Surrogate-model predictions

According to surrogate HSE, Ga on O's site next to Mn on Zr's site in monoclinic ZrO2 in P21/c (remark: shallow levels aren't counted) has a transition level above valence band (+5/+4) of 0.51 eV.
At the ML-predicted HSE level, a Nb(Al)-Si(N) pair in AlN (remark: shallow levels aren't counted) shows a transition level above valence band (+3/+2) of 0.95 eV.
According to ML-estimated HSE, a La(Mg)-F(i) pair in MgO (remark: shallow levels aren't counted) has a transition level above valence band (+2/+1) of 0.19 eV.
At the ML-estimated HSE level, a Cu(i)-F(i) pair in monoclinic HfO2 in P2_1/c, No. 14 (remark: shallow levels aren't counted) shows a transition level above valence band (0/-2) of 5.06 eV.
According to estimated HSE, Sb at the Si position complexed with vanadium at an interstitial site in beta-Si3N4 (remark: shallow levels aren't counted) has a transition level above valence band (-1/-2) of 4.73 eV.
At the estimated HSE level, a Co(i)-O(i) pair in Si (remark: shallow levels aren't counted) shows a transition level above valence band (+1/0) of 1.11 eV.
At the ML-predicted HSE level, a V(O)-Cr(i) pair in α-quartz GeO2 (remark: shallow levels aren't counted) shows a transition level above valence band (0/-1) of 5.32 eV.
At the surrogate HSE level, an O(C)-Na(i) pair in C in Fd-3m, No. 227 (remark: shallow levels aren't counted) shows a transition level above valence band (0/-1) of 3.38 eV.